Estimates for ideal, clean interfaces

ML-estimated r²SCAN+rVV10 predicts that Ir(001) on NiSi₂(110) (remark: this method has passed no lab check, and failed one on pairs that react) has an ideal work of separation of 4.86 J/m².

ML-estimated r²SCAN+rVV10 predicts that P2₁/c MoO₂(010)/Fdd2 PtF₄(100) (remark: this method failed a lab check: work of separation) has an ideal work of separation of 2.99 J/m².

ML-estimated r²SCAN+rVV10 predicts that C2/m CuAl(112̄)/P6₃/mmc MoSe₂(0001) (remark: this method failed a lab check: work of separation) has an ideal work of separation of 0.7 J/m².

ML-estimated r²SCAN+rVV10 predicts that R3̄m Sb(0001)/P6₃/mmc Co(0001) has an ideal work of separation of 1.6 J/m².

ML-estimated r²SCAN+rVV10 gives I4/mmm ZrAl₃(001)/Fm3̄m LiI(100) (remark: this method failed a lab check: work of separation) an ideal work of separation of 0.29 J/m².

ML-estimated r²SCAN+rVV10 gives Rh(111) on AlF₃(101̄0) (remark: this method failed a lab check: a work of adhesion's change between two substrates) an ideal work of separation of 0.25 J/m².

ML-estimated r²SCAN+rVV10 gives P6/mmm NdGa₂(0001)/R3̄ BiI₃(0001) (remark: this method failed a lab check: work of separation) an ideal work of separation of 1.52 J/m².

ML-estimated r²SCAN+rVV10 gives I4/mcm Mo₅Si₃(100)/P4/nmm AcOCl(001) (remark: this method failed a lab check: work of separation) an ideal work of separation of 0.76 J/m².

ML-estimated r²SCAN+rVV10 gives Pm3̄m HfRu(110)/Fm3̄m Fe₃Al(100) an ideal work of separation of 3.68 J/m².

ML-estimated r²SCAN+rVV10 gives Pmmn CuTe(001)/I4/m Ti₄O₅(101) an ideal work of separation of 2.13 J/m².

ML-estimated r²SCAN+rVV10 predicts that P6/mmm ThNi₂(101̄0)/I4/mmm Bi₂O₂Te(101) (remark: this method failed a lab check: work of separation) has an ideal work of separation of 2.08 J/m².

ML-estimated r²SCAN+rVV10 predicts that Sr(001) on ZrSiO₄(101) (remark: this method failed a lab check: a work of adhesion's change between two substrates) has an ideal work of separation of 1.39 J/m².